crystal; space group; functional; ε″ (interband, 1.5 eV)
monoclinic Ni₂CuB (nickel copper boride); C2/m; ML-r2SCAN meta-GGA; 24.9
tetragonal Ba₂IrP (barium iridium phosphide); I4̄2d; ML-r2SCAN meta-GGA; 11.4
tetragonal In₄PdSn intermetallic; P4/mcc; ML-r2SCAN meta-GGA; 39.4
rhombohedral Al₃Mg₂Cu₇ intermetallic; R3̄m; ML-r2SCAN meta-GGA; 20.0
orthorhombic Mg₂Cu₂SiSn; Cmcm; ML-r2SCAN meta-GGA; 17.4
orthorhombic W₂Co₅Os intermetallic; Amm2; ML-r2SCAN meta-GGA; 46.9
tetragonal YScCuAg intermetallic; P4mm; ML-r2SCAN meta-GGA; 8.4
orthorhombic Ir₃MnCu₂B₃ (iridium manganese copper boride); Amm2; ML-r2SCAN meta-GGA; 26.6